Neural-network predictions for real and hypothetical materials (not simulated directly)

| compound | space group | method | estimated band gap [eV] |
|---|---|---|---|
| AgCuF$_3$ | P4/mbm, tetragonal | ML-HSE06 hybrid DFT | 3.4 |
| ordered ZnSe$_{0.75}$S$_{0.25}$ | P2$_1$/m, monoclinic | ML-HSE06 hybrid DFT | 2.5 |
| Sr6Mg14Sn3Sb12P2 | P-1 | ML-HSE06 hybrid DFT | 0.9 |
| ThZr4TiGe2O16 | P-1 | ML-HSE06+D3 | 4.9 |
| FrInO | Cmce | ML-HSE06 hybrid DFT | 0.1 |
| Bi$_2$Cu$_2$O$_5$ | Pmma, orthorhombic | ML-HSE06 hybrid DFT | 2.6 |
| BaHfSeS2 | P4/mmm | ML-HSE06 hybrid DFT | 1.2 |
| Si$_{18}$H$_{10}$Cl$_2$W$_4$O$_4$ | P$\bar{1}$, triclinic | ML-HSE06 hybrid DFT | 1.8 |
| Ni$_4$As$_4$O$_{17}$(O$_2$) | P1, triclinic | ML-HSE06 hybrid DFT | 1.9 |
| HgGa2O4 | I-4 | ML-DD-RSH-CAM with spin-orbit coupling | 3.9 |
| Ca$_4$InBi | P6$_3$/mmc, hexagonal | ML-HSE06 hybrid DFT | 0.0 |
| Ba$_2$MgSbN | P4/mmm, tetragonal | ML-HSE06 hybrid DFT | 0.0 |